Estimated by a model fitted to DFT

F-43m NiMnSb(100) on Fm-3m LaSe(100)
functional: ML-estimated r2SCAN+rVV10
interfacial work of separation: 2.19 J/m^2

Pm-3m Ni3Si(110) on P-3m1 Pr2O3(0001)
functional: ML-estimated r2SCAN+rVV10
remark: this method failed a lab check: work of separation
interfacial work of separation: 2.11 J/m^2

Pm-3m TiRu(110) on Fm-3m PbTe(110)
functional: ML-estimated r2SCAN+rVV10
remark: this method failed a lab check: work of separation
interfacial work of separation: 1.89 J/m^2

R-3c Ni3C(10-14) on Pm-3m YPd3(110)
functional: ML-estimated r2SCAN+rVV10
interfacial work of separation: 3.51 J/m^2

Fm-3m Ir(111) with a C2/m Hf2Te(100) overlayer
functional: ML-estimated r2SCAN+rVV10
interfacial work of separation: 3.56 J/m^2

Fd-3m Ge(110) on Fm-3m SrCl2(110)
functional: ML-estimated r2SCAN+rVV10
interfacial work of separation: 0.39 J/m^2

Fe(110)/Sr-terminated SrHfO3(010) (orthorhombic perovskite type) interface
functional: ML-estimated r2SCAN+rVV10
remark: this method failed a lab check: a work of adhesion's change between two substrates
interfacial work of separation: 1.45 J/m^2

P6/mmm LaZn5(10-10) with a Pnma NiSi(011) overlayer
functional: ML-estimated r2SCAN+rVV10
interfacial work of separation: 2.67 J/m^2

Cmcm YGe(111) on Pnma ZrGe(010)
functional: ML-estimated r2SCAN+rVV10
interfacial work of separation: 1.97 J/m^2

Pm-3m Ca3BiN(110) with a Cmcm NiB(110) overlayer
functional: ML-estimated r2SCAN+rVV10
remark: this method failed a lab check: work of separation
interfacial work of separation: 2.01 J/m^2

R-3m Bi4Se3(0001) with a Fd-3m LiZn(111) overlayer
functional: ML-estimated r2SCAN+rVV10
interfacial work of separation: 1.02 J/m^2

P-4m2 HgCdTe2(112) [zincblende (110)] on I-42m Cu2CdSnTe4(001)
functional: ML-estimated r2SCAN+rVV10
interfacial work of separation: 0.3 J/m^2